Surrogate-model predictions for possibly hypothetical materials

## non-crystalline Al₂₁Ni₁₄Ti₆₅
ML-r²SCAN results
remark: a learned potential made the glass
mass density ρ_m: 4.70 g/cm³

## Bi₀.₆₄Zr₀.₃Nb₀.₀₆O₁.₇₁ glass
ML-r2SCAN+rVV10 results
remark: a learned potential made the glass
mass density ρ_m: 7.41 g/cm³

## Sn₀.₄₉Al₀.₄₃Ge₀.₀₈O₁.₇₈₅ glass
ML-r2SCAN+rVV10 results
remark: a learned potential made the glass
mass density ρ_m: 5.28 g/cm³

## non-crystalline Co₅₆Fe₃₂Nb₄P₈
ML-r²SCAN results
remark: a learned potential made the glass
mass density ρ_m: 8.18 g/cm³

## Zn₀.₈₃Al₀.₁₇O₁.₀₈₅ glass
ML-r2SCAN+rVV10 results
remark: a learned potential made the glass
mass density ρ_m: 5.02 g/cm³

## non-crystalline Al₉B₂₆Co₆₅
ML-r²SCAN results
remark: a learned potential made the glass
mass density ρ_m: 7.55 g/cm³

## amorphous Si62Nb27Al11 oxide
ML-r2SCAN+rVV10 results
remark: a learned potential made the glass
mass density ρ_m: 2.81 g/cm³

## amorphous Al67Fe13Zr11Si9 oxide
ML-r2SCAN+rVV10 results
remark: a learned potential made the glass
mass density ρ_m: 3.63 g/cm³

## amorphous La36Si31Ni22Al11 oxynitride with 31% N
ML-r2SCAN+rVV10 results
remark: a learned potential made the glass
mass density ρ_m: 4.91 g/cm³

## non-crystalline B₁₅Cr₇Fe₇₀Sr₈
ML-r²SCAN results
remark: a learned potential made the glass
mass density ρ_m: 6.47 g/cm³

## Au₂₅P₁₄Si₆₁ glass
ML-r²SCAN results
remark: a learned potential made the glass
mass density ρ_m: 6.54 g/cm³

## non-crystalline Co₇₄La₁₃Ta₁₃
ML-r²SCAN results
remark: a learned potential made the glass
mass density ρ_m: 9.49 g/cm³

## Hf₀.₇₇Nb₀.₂₃O₂.₁₁₅ glass
ML-r2SCAN+rVV10 results
remark: a learned potential made the glass
mass density ρ_m: 8.25 g/cm³

## amorphous Si81Li19 oxide
ML-r2SCAN+rVV10 results
remark: a learned potential made the glass
mass density ρ_m: 2.26 g/cm³

## Si₁₇Sn₄₃Te₄₀ glass
ML-r2SCAN+rVV10 results
remark: a learned potential made the glass
mass density ρ_m: 5.39 g/cm³

## non-crystalline B₃₅Fe₃₉Ti₂₆
ML-r²SCAN results
remark: a learned potential made the glass
mass density ρ_m: 5.96 g/cm³

## Sn₀.₅₉In₀.₁₉Zn₀.₁₃Ga₀.₀₉O₁.₇₃ glass
ML-r2SCAN+rVV10 results
remark: a learned potential made the glass
mass density ρ_m: 6.48 g/cm³

## SiZrOxNy glass (Si:Zr = 92:8, O:N = 95:5)
ML-r2SCAN+rVV10 results
remark: a learned potential made the glass
mass density ρ_m: 2.45 g/cm³

## amorphous Zr59Ti17P13Al11 oxide
ML-r2SCAN+rVV10 results
remark: a learned potential made the glass
mass density ρ_m: 4.56 g/cm³

## Zn₀.₃₅Ge₀.₂₈W₀.₂₈In₀.₀₉O₁.₈₈₅ glass
ML-r2SCAN+rVV10 results
remark: a learned potential made the glass
mass density ρ_m: 5.57 g/cm³

## GeSiTiOxNy glass (Ge:Si:Ti = 66:24:10, O:N = 50:50)
ML-r2SCAN+rVV10 results
remark: a learned potential made the glass
mass density ρ_m: 4.06 g/cm³

## amorphous Fe67Si16Y11Mg6
ML-r²SCAN results
remark: a learned potential made the glass
mass density ρ_m: 6.10 g/cm³

## amorphous Ti68B28W4
ML-r²SCAN results
remark: a learned potential made the glass
mass density ρ_m: 5.16 g/cm³

## amorphous Ni91Ta9
ML-r²SCAN results
remark: a learned potential made the glass
mass density ρ_m: 10.31 g/cm³